ML estimates for known or invented materials (not simulated directly).

SrTa(PO4)2 (C2/m) by ML-r2SCAN shifted to the HSE06 gap -> refractive index at 589 nm 1.76